Task: estimate the ML model of a dielectric-dependent hybrid + SOC result for the interface of β-AlGaO3 with β-Al0.75Ga1.25O3, strained to β-Al0.75Ga1.25O3 (−201) (remark: this method failed a lab check).
Answer: valence band offset (β-AlGaO3 relative to β-Al0.75Ga1.25O3) -0.08 eV

Q: What does an ML model of a dielectric-dependent hybrid + SOC give for La0.5Bi0.5InO3/CaZrO3 on Sr0.5Ca0.5ZrO3(001) (remark: this method failed a lab check)?
A: The valence band offset (La0.5Bi0.5InO3 relative to CaZrO3) is 1.09 eV.

Q: What does an ML model of a dielectric-dependent hybrid + SOC give for the interface of NaTaO3 with LaAl0.5Sc0.5O3, strained to BaZr0.25Ge0.75O3 (001) (remark: this method failed a lab check)?
A: The valence band offset (NaTaO3 relative to LaAl0.5Sc0.5O3) is -0.08 eV.

Task: estimate the ML model of a dielectric-dependent hybrid + SOC result for the interface of Ba0.5Pb0.5SnO3 with NaNbO3, strained to LaAl0.75Ga0.25O3 (001) (remark: this method failed a lab check).
Answer: valence band offset (Ba0.5Pb0.5SnO3 relative to NaNbO3) 0.61 eV

Q: What does an ML model of a dielectric-dependent hybrid + SOC give for the interface of Sr0.5Pb0.5Hf0.75Ge0.25O3 with La0.5Bi0.5InO3, strained to BaSnO3 (001) (remark: this method failed a lab check)?
A: The valence band offset (Sr0.5Pb0.5Hf0.75Ge0.25O3 relative to La0.5Bi0.5InO3) is -0.03 eV.

Task: estimate the ML model of a dielectric-dependent hybrid + SOC result for β-Al0.5In0.5GaO3/β-AlIn0.5Ga0.5O3 on β-Al0.25In0.25Ga1.5O3(010) (remark: this method failed a lab check).
Answer: valence band offset (β-Al0.5In0.5GaO3 relative to β-AlIn0.5Ga0.5O3) 0.25 eV

Q: What does an ML model of a dielectric-dependent hybrid + SOC give for the interface of BiScO3 with LaYO3, strained to La0.5Bi0.5ScO3 (001) (remark: this method failed a lab check)?
A: The valence band offset (BiScO3 relative to LaYO3) is 0.82 eV.

Task: estimate the ML model of a dielectric-dependent hybrid + SOC result for the interface of SrSn0.75Ti0.25O3 with Ba0.5Sr0.5Zr0.25Sn0.75O3, strained to Sr0.5Pb0.5SnO3 (001) (remark: this method failed a lab check).
Answer: valence band offset (SrSn0.75Ti0.25O3 relative to Ba0.5Sr0.5Zr0.25Sn0.75O3) 0.20 eV

Task: estimate the ML model of a dielectric-dependent hybrid + SOC result for YLuO3/PbHf0.25Ti0.75O3 on NdGaO3(001) (remark: this method failed a lab check).
Answer: valence band offset (YLuO3 relative to PbHf0.25Ti0.75O3) -0.58 eV

Q: What does an ML model of a dielectric-dependent hybrid + SOC give for the interface of β-Al0.5Ga1.5O3 with β-Al1.25Ga0.75O3, strained to β-Al1.5Ga0.5O3 (001) (remark: this method failed a lab check)?
A: The valence band offset (β-Al0.5Ga1.5O3 relative to β-Al1.25Ga0.75O3) is 0.21 eV.

Q: What does an ML model of a dielectric-dependent hybrid + SOC give for the interface of β-Al0.75Ga1.25O3 with β-Al1.25Ga0.75O3, strained to β-AlIn0.5Ga0.5O3 (−201) (remark: this method failed a lab check)?
A: The valence band offset (β-Al0.75Ga1.25O3 relative to β-Al1.25Ga0.75O3) is 0.17 eV.

Task: estimate the ML model of a dielectric-dependent hybrid + SOC result for the interface of PbHf0.75Ti0.25O3 with BaSn0.25Ti0.75O3, strained to KTaO3 (001) (remark: this method failed a lab check).
Answer: valence band offset (PbHf0.75Ti0.25O3 relative to BaSn0.25Ti0.75O3) 0.97 eV

Task: estimate the ML model of a dielectric-dependent hybrid + SOC result for the interface of SrGeO3 with KNbO3, strained to Na0.5Ag0.5NbO3 (001) (remark: this method failed a lab check).
Answer: valence band offset (SrGeO3 relative to KNbO3) 0.24 eV

Task: estimate the ML model of a dielectric-dependent hybrid + SOC result for CaHfO3/KTa0.25Nb0.75O3 on KTaO3(001) (remark: this method failed a lab check).
Answer: valence band offset (CaHfO3 relative to KTa0.25Nb0.75O3) -0.37 eV

Task: estimate the ML model of a dielectric-dependent hybrid + SOC result for β-In0.25Ga1.75O3/β-Al0.75Ga1.25O3 on β-Al0.25In0.25Ga1.5O3(010) (remark: this method failed a lab check).
Answer: valence band offset (β-In0.25Ga1.75O3 relative to β-Al0.75Ga1.25O3) -0.07 eV

Task: estimate the ML model of a dielectric-dependent hybrid + SOC result for CaSnO3/SrZr0.25Sn0.75O3 on GdScO3(001) (remark: this method failed a lab check).
Answer: valence band offset (CaSnO3 relative to SrZr0.25Sn0.75O3) -0.07 eV

Q: What does an ML model of a dielectric-dependent hybrid + SOC give for BaZrO3/Sr0.5Pb0.5Zr0.25Hf0.75O3 on BiYO3(001) (remark: this method failed a lab check)?
A: The valence band offset (BaZrO3 relative to Sr0.5Pb0.5Zr0.25Hf0.75O3) is -1.01 eV.

Task: estimate the ML model of a dielectric-dependent hybrid + SOC result for the interface of β-Al0.75Ga1.25O3 with β-Al1.5In0.5O3, strained to β-Al1.25Ga0.75O3 (010) (remark: this method failed a lab check).
Answer: valence band offset (β-Al0.75Ga1.25O3 relative to β-Al1.5In0.5O3) 0.23 eV

Q: What does an ML model of a dielectric-dependent hybrid + SOC give for the interface of AgTaO3 with PbTi0.75Ge0.25O3, strained to SrTiO3 (001) (remark: this method failed a lab check)?
A: The valence band offset (AgTaO3 relative to PbTi0.75Ge0.25O3) is -0.49 eV.

Task: estimate the ML model of a dielectric-dependent hybrid + SOC result for the interface of Ca0.5Pb0.5Zr0.5Sn0.5O3 with CaHfO3, strained to SrTiO3 (001) (remark: this method failed a lab check).
Answer: valence band offset (Ca0.5Pb0.5Zr0.5Sn0.5O3 relative to CaHfO3) 1.32 eV

Q: What does an ML model of a dielectric-dependent hybrid + SOC give for the interface of β-Al0.25In0.25Ga1.5O3 with β-Al1.25Ga0.75O3, strained to β-In0.25Ga1.75O3 (001) (remark: this method failed a lab check)?
A: The valence band offset (β-Al0.25In0.25Ga1.5O3 relative to β-Al1.25Ga0.75O3) is 0.18 eV.

Q: What does an ML model of a dielectric-dependent hybrid + SOC give for the interface of CaSnO3 with NaTaO3, strained to Ba0.5Pb0.5Zr0.5Sn0.5O3 (001) (remark: this method failed a lab check)?
A: The valence band offset (CaSnO3 relative to NaTaO3) is -0.62 eV.

Task: estimate the ML model of a dielectric-dependent hybrid + SOC result for the interface of BiGaO3 with K0.5Na0.5TaO3, strained to KNb0.75Sb0.25O3 (001) (remark: this method failed a lab check).
Answer: valence band offset (BiGaO3 relative to K0.5Na0.5TaO3) 0.86 eV

Q: What does an ML model of a dielectric-dependent hybrid + SOC give for NaSbO3/SrHfO3 on SrSnO3(001) (remark: this method failed a lab check)?
A: The valence band offset (NaSbO3 relative to SrHfO3) is -0.09 eV.

Q: What does an ML model of a dielectric-dependent hybrid + SOC give for the interface of β-Al1.25In0.25Ga0.5O3 with β-Al0.25In0.5Ga1.25O3, strained to β-Ga2O3 (001) (remark: this method failed a lab check)?
A: The valence band offset (β-Al1.25In0.25Ga0.5O3 relative to β-Al0.25In0.5Ga1.25O3) is -0.41 eV.

Task: estimate the ML model of a dielectric-dependent hybrid + SOC result for the interface of YScO3 with K0.5Ag0.5TaO3, strained to SrSnO3 (001) (remark: this method failed a lab check).
Answer: valence band offset (YScO3 relative to K0.5Ag0.5TaO3) -0.23 eV

Task: estimate the ML model of a dielectric-dependent hybrid + SOC result for the interface of CaHfO3 with AgTaO3, strained to PbTiO3 (001) (remark: this method failed a lab check).
Answer: valence band offset (CaHfO3 relative to AgTaO3) -0.93 eV

Q: What does an ML model of a dielectric-dependent hybrid + SOC give for the interface of PbSnO3 with AgNbO3, strained to SrTiO3 (001) (remark: this method failed a lab check)?
A: The valence band offset (PbSnO3 relative to AgNbO3) is -0.27 eV.

Q: What does an ML model of a dielectric-dependent hybrid + SOC give for the interface of KTa0.5Nb0.5O3 with LaAl0.25Sc0.75O3, strained to SrTiO3 (001) (remark: this method failed a lab check)?
A: The valence band offset (KTa0.5Nb0.5O3 relative to LaAl0.25Sc0.75O3) is -0.17 eV.

Task: estimate the ML model of a dielectric-dependent hybrid + SOC result for the interface of KTa0.75Nb0.25O3 with Ba0.5Pb0.5Zr0.75Ti0.25O3, strained to NdGaO3 (001) (remark: this method failed a lab check).
Answer: valence band offset (KTa0.75Nb0.25O3 relative to Ba0.5Pb0.5Zr0.75Ti0.25O3) -1.07 eV

Q: What does an ML model of a dielectric-dependent hybrid + SOC give for the interface of β-AlIn0.25Ga0.75O3 with β-Al1.5Ga0.5O3, strained to β-Al0.5Ga1.5O3 (001) (remark: this method failed a lab check)?
A: The valence band offset (β-AlIn0.25Ga0.75O3 relative to β-Al1.5Ga0.5O3) is 0.19 eV.

Q: What does an ML model of a dielectric-dependent hybrid + SOC give for the interface of Sr0.5Pb0.5Zr0.25Hf0.75O3 with LaYO3, strained to SmScO3 (001) (remark: this method failed a lab check)?
A: The valence band offset (Sr0.5Pb0.5Zr0.25Hf0.75O3 relative to LaYO3) is 0.70 eV.